Surrogate-model predictions

surrogate r2SCAN+rVV10 run on Pt3Si (10-1) [C2/m] with a MnGa (001) [P4/mmm] overlayer finished: work of separation = 3.81 J/m²
surrogate r2SCAN+rVV10 run on BaF2 (111) [Fm-3m] with an Y4C5 (010) [Pbam] overlayer (remark: this method failed a lab check: work of separation) finished: work of separation = 1.05 J/m²
surrogate r2SCAN+rVV10 run on Na2O (111) [Fm-3m] with a LuTaO4 (010) [P2/c] overlayer finished: work of separation = 0.55 J/m²
surrogate r2SCAN+rVV10 run on Be (0001) on a LiNbO3 (11−20) substrate (remark: this method failed a lab check: a work of adhesion's change between two substrates) finished: work of separation = 1.36 J/m²
surrogate r2SCAN+rVV10 run on ZnS (110) [F-43m] with a ZnSiN2 (010) [Pna21] overlayer finished: work of separation = 1.04 J/m²
surrogate r2SCAN+rVV10 run on NbN (10-10) [P-6m2] with a V3B2 (110) [P4/mbm] overlayer finished: work of separation = 4.4 J/m²
surrogate r2SCAN+rVV10 run on Mg (0001) on a Ni2B (101) substrate (remark: this method has passed no lab check, and failed one on pairs that react) finished: work of separation = 2.95 J/m²
surrogate r2SCAN+rVV10 run on Pnnm PtGe2(101) on Fm-3m ZrN(100) finished: work of separation = 2.19 J/m²
surrogate r2SCAN+rVV10 run on Y2C (10-14) [R-3m] with a Cr3Si (110) [Pm-3n] overlayer finished: work of separation = 3.75 J/m²
surrogate r2SCAN+rVV10 run on CuZn(110) on ZrSi(210) (FeB structure) (remark: this method has passed no lab check, and failed one on pairs that react) finished: work of separation = 2.64 J/m²
surrogate r2SCAN+rVV10 run on BaZnO2 (10-10) [P3121] with a MoSi2 (101) [I4/mmm] overlayer (remark: this method failed a lab check: work of separation) finished: work of separation = 2.3 J/m²
surrogate r2SCAN+rVV10 run on PbTe (111) [Fm-3m] with a ZrNi3 (0001) [P63/mmc] overlayer (remark: this method failed a lab check: work of separation) finished: work of separation = 1.9 J/m²
surrogate r2SCAN+rVV10 run on CoAl (110) on a HfN (110) substrate (remark: this method has passed no lab check, and failed one on pairs that react) finished: work of separation = 3.45 J/m²
surrogate r2SCAN+rVV10 run on P-3m1 CaZn2As2(0001) on F-43m BeSe(110) finished: work of separation = 0.42 J/m²
surrogate r2SCAN+rVV10 run on HfS2 (0001) [P-3m1] with a TmMg (100) [Pm-3m] overlayer (remark: this method failed a lab check: work of separation) finished: work of separation = 2.1 J/m²
surrogate r2SCAN+rVV10 run on ZrSe2 (0001) [P-3m1] with a Po (100) [Pm-3m] overlayer (remark: this method failed a lab check: work of separation) finished: work of separation = 0.45 J/m²
surrogate r2SCAN+rVV10 run on AlGaN2 (100) [Pmc21] [wurtzite (11-20)] with a BiGaO3 (001) [Pcca] overlayer finished: work of separation = 2.71 J/m²
surrogate r2SCAN+rVV10 run on P-6m2 TaN(10-10) on Fm-3m AgCl(100) (remark: this method failed a lab check: work of separation) finished: work of separation = 0.67 J/m²
surrogate r2SCAN+rVV10 run on F-43m ZnSe(110) on Cmcm InI(111) finished: work of separation = 0.49 J/m²
surrogate r2SCAN+rVV10 run on InVO4 (010) [Cmcm] with a MoSi2 (101) [I4/mmm] overlayer (remark: this method failed a lab check: work of separation) finished: work of separation = 1.72 J/m²
surrogate r2SCAN+rVV10 run on SrZnO2 (100) [Pnma] with a CuAu3 (111) [Pm-3m] overlayer (remark: this method failed a lab check: work of separation) finished: work of separation = 0.84 J/m²
surrogate r2SCAN+rVV10 run on Sr2Sn (100) [Pnma] with a HfH2 (101) [I4/mmm] overlayer (remark: this method failed a lab check: work of separation) finished: work of separation = 0.75 J/m²
surrogate r2SCAN+rVV10 run on Pm-3n W(100) on Fm-3m PmPo(100) finished: work of separation = 2.42 J/m²
surrogate r2SCAN+rVV10 run on NaHF2 (01-12) [R-3m] with a NiS (11-20) [R3m] overlayer (remark: this method failed a lab check: work of separation) finished: work of separation = 0.28 J/m²